Machine-learning estimates, not calculations

film of Ti₂N(210) on AlF₃(101̄4)
functional: estimated r²SCAN+rVV10
remark: this method failed a lab check: work of separation
work of interfacial separation: 1.38 J m-2

film of LaPb₃(100) on BaNb₇O₉(001)
functional: estimated r²SCAN+rVV10
work of interfacial separation: 1.17 J m-2

film of Ta₂N(0001) on LaZn(111)
functional: estimated r²SCAN+rVV10
work of interfacial separation: 3.15 J m-2

film of Be(0001) on BeTe(111)A
functional: estimated r²SCAN+rVV10
remark: this method failed a lab check: work of separation
work of interfacial separation: 0.87 J m-2